Machine-learning estimates, not calculations

The Fe_Zn-V_Te pair in zinc-blende ZnTe was studied in surrogate HSE06, where its Fermi-level-dependent binding energy at the valence band's top equals 0.13 eV.

C on O's site next to Mg on Zn's site in wurtzite ZnO [P63mc] was studied in estimated HSE06, where its energy lowering upon pairing, C_O(+2) + Mg_Zn(0) → C_O–Mg_Zn(+2) equals -0.09 eV.

Within ML-HSE06, a Li_i interstitial beside Sn on the Al site in zinc-blende AlAs [F-43m] is found to have a binding energy of the +2 complex of -0.35 eV.

N at an interstitial site with the O_i defect as its nearest neighbour in monoclinic ZrO2 was studied in ML-estimated HSE06, where its complex binding energy with E_F at the conduction band's bottom equals -0.42 eV.

Within ML-HSE06, an interstitial O atom with the K-on-Si substitution as its nearest neighbour in alpha-quartz SiO2 is found to have a neutral complex dissociation energy of 3.09 eV.

Within estimated HSE06, a complex of a potassium interstitial and a sodium atom at an interstitial site in silicon is found to have an energy released by the reaction K_i(+1) + Na_i(+1) + e⁻ → K_i–Na_i(+1) of -0.25 eV.

The Ba-on-Zr substitution with substitutional Lu on the Zr site as its nearest neighbour in HfZrO4 [Pc] (an ordered alloy) was studied in ML-predicted HSE06, where its binding energy of the complex formed via Ba_Zr(-2) + Lu_Zr(-1) → Ba_Zr–Lu_Zr(-3) equals -0.25 eV.

Sn on Si's site next to a vacancy of C in 4H-SiC was studied in ML-estimated HSE06, where its binding energy, neutral complex from neutral partners equals 1.66 eV.

Within surrogate HSE06, the Mn interstitial with an interstitial Be atom as its nearest neighbour in zinc-blende GaP is found to have a charge-conserving binding energy for Be_i(0) + Mn_i(+1) → Be_i–Mn_i(+1) of 1.03 eV.

One W atom in place of a host Ga atom as a nearest neighbour of the Li_i defect in zinc-blende GaAs [F-43m] was studied in ML-estimated HSE06, where its binding energy for W_Ga(+1) + Li_i(+1) → W_Ga–Li_i(+2) equals -0.16 eV.

Within ML-HSE06, substitutional As on the N site immediately neighbouring Sc at a site normally held by Al in wurtzite AlN [P63mc] is found to have a binding energy associated with As_N(+1) + Sc_Al(0) → As_N–Sc_Al(+1) of 0.17 eV.

La replacing an In atom next to an extra, interstitial F atom in zinc-blende InP was studied in estimated HSE06, where its energy released by the reaction La_In(0) + F_i(+1) → La_In–F_i(+1) equals 0.35 eV.

Within ML-predicted HSE06, Be at an interstitial site with a single Si atom replacing B as its nearest neighbour in h-BN [P63/mmc] is found to have a charge-conserving binding energy for Si_B(+1) + Be_i(0) → Si_B–Be_i(+1) of 2.69 eV.

Be at an Al site next to Mg in place of one Al atom in alpha-Al2O3 [R-3c] was studied in surrogate HSE06, where its binding energy (positive if they attract) (Be_Al(+2) + Mg_Al(0) → Be_Al–Mg_Al(+2)) equals 0.5 eV.

A complex of W at an In site and a Zr_In substitution in CuAu-I ordered InGaAs2 [P-4m2] (an ordered alloy) was studied in surrogate HSE06, where its charge-conserving binding energy for W_In(+1) + Zr_In(+1) → W_In–Zr_In(+2) equals -0.16 eV.

Ge on Zn's site next to Sb on Zn's site in zinc-blende ZnSe was studied in ML-predicted HSE06, where its energy lowering upon pairing, Ge_Zn(0) + Sb_Zn(-1) → Ge_Zn–Sb_Zn(-1) equals 0.3 eV.

Boron in place of one gallium atom paired with silicon in place of one gallium atom in zinc-blende GaSb was studied in ML-HSE06, where its charge-neutral pair binding energy equals -0.04 eV.

In occupying one Y site in the first coordination shell of one C atom in an interstitial position in bixbyite Y2O3 was studied in surrogate HSE06, where its binding energy of the complex formed via In_Y(0) + C_i(+1) → In_Y–C_i(+1) equals 0.49 eV.

A complex of sodium substituting for cadmium and a vanadium interstitial defect in zincblende CdTe was studied in ML-HSE06, where its binding energy (positive if bound) for Na$_\text{Cd}$′ + vanadium$_\text{i}^{•}$ -> (Na$_\text{Cd}$–vanadium$_\text{i}$)$^{×}$ equals 0.53 eV.

An As substitutional paired with a vanadium substitutional in diamond-cubic germanium was studied in ML-estimated HSE, where its binding energy of the complex (As$_{\mathrm{Ge}}^{+}$ + vanadium$_{\mathrm{Ge}}^{-}$ -> (As$_{\mathrm{Ge}}$–vanadium$_{\mathrm{Ge}}$)$^{0}$, isolated defects minus complex) equals 0.74 eV.

Within ML-predicted HSE06, substitutional Mo on the In sublattice paired with a H atom at an interstitial site in bixbyite In2O3 is found to have a binding energy for E_F pinned at the host's own trapped hole's level of -0.93 eV.

One Hf atom in place of a host Ga atom directly beside the Y_Ga substitutional defect in wurtzite GaN was studied in surrogate HSE06, where its binding energy (positive if they attract) (Fermi level at the valence band's top) equals 0.07 eV.

A Ge_C substitution next to an extra, interstitial fluorine atom in cubic diamond (C) was studied in ML-estimated HSE06, where its binding energy at E_F = mid-gap equals -0.27 eV.

Within ML-hybrid DFT (HSE06), C on Ga's site next to interstitial vanadium (V, which isn't a vacancy) in beta-Ga2O3 [C2/m] is found to have a binding energy (positive if they attract) (Fermi level at the host's own trapped hole's level) of 0.27 eV.